Estimated by a model fitted to DFT

ML-HSE06 hybrid DFT predicts that Sc on Zn's site next to interstitial Mn in wurtzite ZnO (space group P63mc) (remark: shallow levels aren't counted) has a transition level above valence band (+4/+3) of 0.11 eV. estimated r2SCAN meta-GGA gives Cr migration by the interstitial mechanism in GeO2 (space group P42/mnm) (rutile, charge +1) a migration barrier of 0.52 eV. ML-predicted r2SCAN meta-GGA gives vacancy-mediated Cu diffusion on the Si sublattice in diamond-cubic Si (q=+1) a migration barrier of 1.2 eV. ML-HSE06 hybrid DFT gives the N vacancy complexed with a S substitutional on O in orthorhombic Si<sub>2</sub>N<sub>2</sub>O (space group Cmc2<sub>1</sub>, #36) (remark: shallow levels aren't counted) a transition level above valence band (0/-1) of 3.37 eV. ML-estimated r2SCAN meta-GGA predicts that N hopping between interstitial positions in zinc-blende GaP (q=-1) has a migration barrier of 1.31 eV. estimated r2SCAN meta-GGA predicts that Sn hopping between interstitial positions in monoclinic ZrO<sub>2</sub> (q=+2) has a migration barrier of 2.39 eV. surrogate HSE06 hybrid DFT predicts that Al on Hf's site next to Li on Hf's site in monoclinic HfO2 (space group P21/c) has a binding energy (positive if they attract) (Al_Hf(-1) + Li_Hf(0) → Al_Hf–Li_Hf(-1)) of 1.06 eV. estimated HSE06 hybrid DFT predicts that Ga on Ge's site next to interstitial N in diamond-cubic Ge (space group Fd-3m) (remark: shallow levels aren't counted) has a transition level above valence band (0/-1) of 0.7 eV. estimated HSE06 hybrid DFT predicts that a Ga substitutional on N complexed with a F substitutional on N in cubic BN (space group F-43m, #216) has a binding energy (positive if they attract) (F_N(+2) + Ga_N(-1) → F_N–Ga_N(+1)) of 2.5 eV. ML-predicted HSE06 hybrid DFT predicts that a Te substitutional on As complexed with a Sb substitutional on In in CuAu-I ordered In<sub>0.5</sub>Ga<sub>0.5</sub>As (space group P-4m2, #115) (ordered alloy) has a binding energy (positive if they attract) (Sb_In(+2) + Te_As(+1) → Sb_In–Te_As(+3)) of -0.9 eV. ML-estimated HSE06 hybrid DFT gives K on Y's site next to interstitial Cl in cubic Y2O3 (space group Ia-3) a binding energy (positive if they attract) (between neutral defects) of 2.12 eV. ML-predicted HSE06 hybrid DFT predicts that a Ge substitutional on Si complexed with a Ca substitutional on Si in alpha-quartz SiO<sub>2</sub> has a binding energy (positive if they attract) (Ca_Si(-2) + Ge_Si(0) → Ca_Si–Ge_Si(-2)) of 0.04 eV. ML-HSE06 hybrid DFT gives the Mn interstitial complexed with a Sb substitutional on Sn in rutile SnO<sub>2</sub> (space group P4<sub>2</sub>/mnm, #136) a binding energy (positive if they attract) (between neutral defects) of 0.07 eV. ML-estimated HSE06 hybrid DFT gives the Na interstitial complexed with an As substitutional on Si in 4H-SiC a binding energy (positive if they attract) (As_Si(+1) + Na_i(+1) → As_Si–Na_i(+2)) of -0.45 eV. ML-HSE06 hybrid DFT predicts that the Fe interstitial complexed with the Zr vacancy in monoclinic ordered Hf<sub>0.5</sub>Zr<sub>0.5</sub>O<sub>2</sub> (space group Pc, #7) (ordered alloy) has a binding energy (positive if they attract) (v_Zr(-4) + Fe_i(0) → v_Zr–Fe_i(-4)) of 1.14 eV. ML-estimated HSE06 hybrid DFT predicts that a Si substitutional on N complexed with a Li substitutional on Al in wurtzite AlN (remark: shallow levels aren't counted) has a transition level above valence band (+1/-1) of 2.63 eV.